Crystal	Space group	Theory	Adsorption energy of N by RPBE [eV]
(1 0 0)-oriented Al3RhO6 surface	No. 11	ML-RPBE	2.9
(0001)-oriented Ra9Ti2V24H5 surface	No. 166	ML-RPBE	-0.4